a-SiAlBZrOxNy (Si:Al:B:Zr = 65:17:11:7, O:N = 84:16) was studied in ML-r2SCAN+rVV10 (remark: a learned potential made the glass), where its dens. equals 2.62 g/cc.
Within ML-HSE06 hybrid DFT, Y3CuTe5 (No. 8) is found to have a ΔHf of -1.40 eV/atom.
Within ML-r2SCAN+rVV10, a-Sn0.15Se0.44S0.41 (remark: a learned potential made the glass) is found to have a Young's modulus of 13.5 GPa.
Ba2Pd6PtGe (No. 12) was studied in ML-r2SCAN meta-GGA, where its ΔHf equals -0.56 eV/atom.
The (001) surface of FeZr23N12 (Pmm2) was studied in ML-r2SCAN meta-GGA, where its surface energy equals 2.06 J m-2.
Fe6ZrPd2 (No. 139) was studied in ML-r2SCAN meta-GGA, where its modulus of rigidity (G) equals 54 GPa.
NaLuO2 (No. 166) was studied in ML-r2SCAN meta-GGA, where its isotopically pure average lattice thermal conductivity at 300 K (r2SCAN, BTE) equals 10.1 W/mK.
C9H6O7Se (P3m1) was studied in ML-r2SCAN+rVV10, where its modulus of rigidity (G) equals 7.1 GPa.
a BaSc gate electrode on a-Al2O3 was studied in ML-r2SCAN meta-GGA (remark: a learned potential made the glass; this method failed a lab check), where its metal gate effective work function equals 3.22 eV.
Cd solute in Co at 600 K was studied in ML-r2SCAN meta-GGA, where its Gibbs free energy of grain boundary segregation equals -0.67 eV.
Within ML-r2SCAN with HSE06 band edges, a Sb_Sr center in SrSn(PO4)2 (No. 147) (remark: further charges may be stable) is found to have a (0/-) acceptor level above the valence band of 3.56 eV.
I41/amd Mo2N(001) on I-42m Cu2CdSiTe4(001) was studied in ML-r2SCAN+rVV10 with HSE06 band edges (remark: this method failed a lab check), where its n-type Schottky barrier equals 0.52 eV.
A C_O center in Ba3Ga2O6 (No. 139) was studied in ML-r2SCAN with HSE06 band edges (remark: further charges may be stable), where its (+/0) donor level above the valence band equals 1.83 eV.
Within ML-r2SCANh, CaRh2O4 (No. 91) (remark: without LO-TO splitting) is found to have a maximum zone-center phonon frequency (no LO-TO splitting) of 628 cm⁻¹.
Within ML-RPBE, the (21-30) surface of MoAu2 (No. 194) is found to have a DFT (RPBE) adsorption energy for H* of -0.15 eV.
The (010) surface of CaSc2Si2 (No. 44) was studied in ML-r2SCAN meta-GGA, where its work function φ equals 2.82 eV.